crystal & space group & system & method & remark & result \\
\hline
HgMn$_3$Se$_4$ & P-4m2 & - & ML-r2SCAN+rVV10 & - & ab-plane effective electron mass 0.237 m₀ \\
BaGa$_2$Sb$_2$ & I4/mmm & - & ML-DFT (r2SCAN) & - & CIELAB lightness 77.8 \\
Tl$_3$ScCl$_6$ & R-3 & - & ML-r2SCAN with spin–orbit coupling & - & r2SCAN E$_g$ w/ SOC 3.62 eV \\
Cs$_3$GaAg$_{10}$Te$_9$S$_2$ & Pnma & T = 300 K & ML-DFT (r2SCAN) & - & median phonon lifetime (heat-carrying modes) 9.0 ps \\
Mg$_4$Cu$_5$In & P4/mmm & - & ML-DFT (r2SCAN) & - & worst-axis ρ$_{0λ}$ 12.5 ×10⁻¹⁶ Ω m² \\
InAlAs$_2$ & I-42d & Fe dopant on an In site & ML-hybrid DFT (HSE06) & further charges may be stable & (0/-1) thermodynamic transition level below the conduction band edge 0.91 eV \\
La$_2$Pt$_3$CoGe$_4$ & P-4m2 & - & ML-DFT (r2SCAN) & - & fraction of daylight transmitted by a 10-nm-thick film 31.2 % \\
CAsOF$_7$ & P1 & T = 300 K & ML-r2SCAN+rVV10 & - & κ$_L$ at 100 nm grain size 0.83 W/m-K \\